Rough figures, taken from calculations and perturbed at random

## La2O3, Mo interstitial, q = +6, hexagonal
approximate r2SCAN results
hopping barrier for long-range diffusion (within the (0 0 1) plane): 1.52 eV

## LiTaO3 (R3c), Ni atom at an interstitial site with charge +2, rhombohedral, unpaired electrons: 2
approximate r2SCAN results
activation energy for migration (within the (0 0 1) plane): 2.05 eV

## ZnSe (F-43m), interstitial N in charge state +1, zinc-blende, unpaired electrons: 2
approximate r2SCAN results
remark: If the spin changes on the way, to 0 unpaired electrons, the barrier in r2SCAN could be as low as 0.99 eV; If the spin changes on the way, to 0 unpaired electrons, the barrier in HSE06 could be as low as 1.06 eV; In r2SCAN, in the smaller cell, this record's own spin lies at only 0.99 eV at the highest saddle of the path with 0 unpaired electrons
rate-limiting migration barrier (in all three dimensions): 1.32 eV

## anatase TiO2, interstitial He atom with charge 0
approximate r2SCAN results
diffusion barrier (in all three dimensions): 0.29 eV

## InP (F-43m), iron migration by the interstitial mechanism, zinc-blende, charge +1, unpaired electrons: 3
approximate r2SCAN results
remark: The search reached its limit of time before it had tried every likely hop, so a lower path is likelier than usual
migration barrier (in all three dimensions): 0.79 eV

## GeO2 (P3121), C migration by the interstitial mechanism, α-quartz, charge 0
approximate r2SCAN results
activation energy for migration (along [0 0 1]): 3.02 eV

## ZrO2 (P21/c), interstitially diffusing Au with charge -1, monoclinic
approximate HSE06 results
remark: The r2SCAN search in 96 sites also met a path whose top is at only about 1.3 eV
rate-limiting migration barrier (within the (1 0 0) plane): 2.4 eV

## SiC (F-43m), Te on the Si site paired with a Si vacancy in the 0 charge state, 3C
approximate r2SCAN results
remark: r2SCAN's barrier changed by +0.47 eV from the smaller supercell to the larger, so it may not be converged in the cell's size; The program warned of excitonic_instability at the lowest form or on the highest hop, so an electronic state may not be the lowest; At the highest saddle the closed shell isn't the lowest electronic state
kinetic barrier to long-range diffusion (in all three dimensions): 5.26 eV

## germanium, diffusing Co interstitials in charge state +1, unpaired electrons: 2
approximate HSE06 results
remark: The search reached its limit of time before it had tried every likely hop, so a lower path is likelier than usual
kinetic barrier to long-range diffusion (in all three dimensions): 0.23 eV

## Al2O3 (C2/m), interstitial Hf diffusion, θ-phase, charge +4
approximate r2SCAN results
remark: The lowest form distorts the whole of the smaller supercell, so paths through it had only the larger one's lighter search; In r2SCAN a form with the displaced host atom further from the guest, or the host further rearranged, lies up to 0.3 eV below the lowest compact form
energy barrier for diffusion (excluding formation) (along [0 1 0]): 1.52 eV

## InGaZnO4 (P2/m), Cr atom at an interstitial site, q = +3, ordered crystalline, unpaired electrons: 3
approximate HSE06 results
remark: r2SCAN's barrier changed by +0.41 eV from the smaller supercell to the larger, so it may not be converged in the cell's size
migration barrier (along [0 1 0]): 0.99 eV

## ZrSiO4, interstitial F atoms in the +1 charge state, zircon-type
approximate r2SCAN results
remark: At the highest saddle the closed shell isn't the lowest electronic state
migration barrier (along [0 1 0]): 1.45 eV